Neural-network predictions for materials that may not exist:

We ran ML-r²SCAN on Sc15Mn2Cu4 (C2/c) and found that its largest atomic magnetic moment is 3.73 Bohr magnetons. When KTmZrSe4 (P21/c) is calculated with ML-r2SCAN+rVV10 and r2SCAN, the intensity of the strongest infrared line is 603 km/mol. We ran ML-r2SCAN shifted to the HSE06 gap on NaLuTi2O6 (P-1) and found that its birefringence in the long-wavelength limit is 0.093. We ran ML-r²SCAN on Zr2TiAsP3 (C2/c) and found that its mass density is 5.12 g cm⁻³.